ML-r2SCAN+rVV10 gives Ni(111)/orthorhombic perovskite-type LaInO$_{3}$(001) (remark: this method failed a lab check) a W$_{sep}$ of 1.85 J/m2.
ML-r2SCAN+rVV10 gives Zr(0001)/ZrO$_{2}$(101) (tetragonal zirconia type) (remark: this method failed a lab check) a W$_{sep}$ of 2.39 J/m2.
ML-r2SCAN+rVV10 gives Mg(0001) on SnO2(110) (rutile structure) (remark: this method failed a lab check) a W$_{sep}$ of 2.52 J/m2.
ML-r2SCAN+rVV10 predicts that Ca(111)/lithium niobate-type LiNbO$_{3}$(11$\bar{2}$0) (remark: this method failed a lab check) has a W$_{sep}$ of 1.96 J/m2.
ML-r2SCAN+rVV10 gives RuAl(110)/lithium niobate-type LiTaO$_{3}$(10$\bar{1}$0) (remark: this method failed a lab check) a W$_{sep}$ of 1.33 J/m2.
ML-r2SCAN+rVV10 predicts that Pb(001)/molybdenum disilicide-type WSi$_{2}$(101) (remark: this method failed a lab check) has a W$_{sep}$ of 1.38 J/m2.
ML-r2SCAN+rVV10 predicts that Sb(0001) on YVO4(110) (zircon structure) (remark: this method failed a lab check) has a W$_{sep}$ of 0.26 J/m2.
ML-r2SCAN+rVV10 gives Pd(111)/Sc-terminated aluminium diboride-type ScB$_{2}$(0001) (remark: this method failed a lab check) a W$_{sep}$ of 5.01 J/m2.
ML-r2SCAN+rVV10 gives Ir(111)/C-terminated ζ-Fe2N-type W$_{2}$C(110) (remark: this method failed a lab check) a W$_{sep}$ of 3.95 J/m2.
ML-r2SCAN+rVV10 predicts that Cu(001)/cubic perovskite-type KMgF$_{3}$(110) (remark: this method failed a lab check) has a W$_{sep}$ of 0.56 J/m2.
ML-r2SCAN+rVV10 gives Cr(110)/molybdenum disilicide-type WSi$_{2}$(110) (remark: this method failed a lab check) a W$_{sep}$ of 4.52 J/m2.
ML-r2SCAN+rVV10 gives Li(110)/calcium hexaboride-type YB$_{6}$(111) (remark: this method failed a lab check) a W$_{sep}$ of 1.56 J/m2.
ML-r2SCAN+rVV10 predicts that Hf(0001)/rhombohedral perovskite-type LaAlO$_{3}$(10$\bar{1}$0) (remark: this method failed a lab check) has a W$_{sep}$ of 1.96 J/m2.
ML-r2SCAN+rVV10 predicts that Fe(110)/TiSi-terminated Mn5Si3-type Ti$_{5}$Si$_{3}$(10$\bar{1}$1) (remark: this method failed a lab check) has a W$_{sep}$ of 3.86 J/m2.
ML-r2SCAN+rVV10 predicts that Na(110)/fluorite-type SrF$_{2}$(111) (remark: this method failed a lab check) has a W$_{sep}$ of 0.26 J/m2.
ML-r2SCAN+rVV10 predicts that Ti(0001)/rock salt-type CaO(001) (remark: this method failed a lab check) has a W$_{sep}$ of 1.36 J/m2.
ML-r2SCAN+rVV10 gives Cu(001)/MnP-type PdSi(111) (remark: this method failed a lab check) a W$_{sep}$ of 2.92 J/m2.
ML-r2SCAN+rVV10 predicts that Mg(0001)/anti-anatase-type Mo$_{2}$N(100) (remark: this method failed a lab check) has a W$_{sep}$ of 2.21 J/m2.
ML-r2SCAN+rVV10 gives Co(0001) on HfC(001) (rock salt structure) (remark: this method failed a lab check) a W$_{sep}$ of 3.04 J/m2.
ML-r2SCAN+rVV10 predicts that Mo(110)/wurtzite-type GaN(11$\bar{2}$0) (remark: this method failed a lab check) has a W$_{sep}$ of 2.87 J/m2.
ML-r2SCAN+rVV10 gives Al3Sc(111) on W2C(111) (ζ-Fe2N structure) (remark: this method failed a lab check) a W$_{sep}$ of 3.12 J/m2.
ML-r2SCAN+rVV10 gives CuAu(101)/antifluorite-type Na$_{2}$O(111) (remark: this method failed a lab check) a W$_{sep}$ of 0.58 J/m2.
ML-r2SCAN+rVV10 gives AgMg(110)/B-type pentoxide-type Nb$_{2}$O$_{5}$(111) (remark: this method failed a lab check) a W$_{sep}$ of 1.23 J/m2.
ML-r2SCAN+rVV10 gives Sn(100)/rock salt-type HfN(110) (remark: this method failed a lab check) a W$_{sep}$ of 2.23 J/m2.